ML estimates for possibly hypothetical materials:

ML-r²SCAN predicts that a-Al2O3 with a crystalline NbRu overlayer, interfacial oxygen 4.5 nm⁻² (remark: a learned potential made the glass) has a work of separation with slabs frozen at the interface geometry of 2.46 J m⁻².

ML-r²SCAN predicts that a-HfO2 with a Fe3Hf overlayer (remark: a learned potential made the glass) has a work of separation with slabs frozen at the interface geometry of 3.25 J m⁻².

ML-r²SCAN predicts that a-HfO2 with a Mg3Pt overlayer (remark: a learned potential made the glass) has a work of separation with slabs frozen at the interface geometry of 2.01 J m⁻².

ML-r²SCAN predicts that a-HfO2 with a crystalline Nb3Ag overlayer, interfacial oxygen 2 nm⁻² (remark: a learned potential made the glass) has a work of separation with slabs frozen at the interface geometry of 2.87 J m⁻².

ML-r²SCAN gives largely disordered CdTi on amorphous Al2O3 with 4.5 O/nm² between them (remark: a learned potential made the glass) a work of separation with slabs frozen at the interface geometry of 2.66 J m⁻².

ML-r²SCAN gives a-SiO2 with a Mg3Sc overlayer (remark: a learned potential made the glass) a work of separation with slabs frozen at the interface geometry of 1.42 J m⁻².

ML-r²SCAN gives crystalline VW on amorphous ZrO2 with 4.5 O/nm² between them (remark: a learned potential made the glass) a work of separation with slabs frozen at the interface geometry of 3.53 J m⁻².

ML-r²SCAN predicts that a-HfO2 with a Pd3Si overlayer (remark: a learned potential made the glass) has a work of separation with slabs frozen at the interface geometry of 1.03 J m⁻².